All results below come from a machine-learned surrogate that estimates what the named method would give; none is a calculation or measurement. Some random noise has been added.

For the H-Te pair (H_i–Te_O) in ZrSiO4 (I4_1/amd, No. 141), the Eb for neutral pair from neutral constituents (positive means attraction) expected from ML-predicted DFT-HSE06 is about -0.5 eV.
The short answer is that the ML-predicted r2SCAN+rVV10 relaxed separation work for the Ir(111)/Si3N4(0001) (α-silicon nitride type) interface after the addition of C at a coverage of 1/3 ML (remark: this method failed its lab check) is 2.50 J/m2.
For a Ba–Cd defect pair (Ba_Si–Cd_Ge) in zincblende SiGe (atomically ordered alloy), ML-predicted DFT-HSE06 gives the pair binding energy for neutral defects (energy cost of separating the pair) as 1.1 eV.
If ML-predicted DFT-HSE06 is used for the P–Ag complex (P_N–Ag_Ga) in GaN, the resulting binding energy (positive if they attract) (between neutral defects) is 1.15 eV.
We consider Mo(110) on antifluorite-type Na2O(111) with 3.8 Cr atoms per square nanometre between them (remark: not checked against measurements), for which the ML-predicted DFT-r2SCAN relaxed film-substrate work of separation is about 1.66 J/m2.
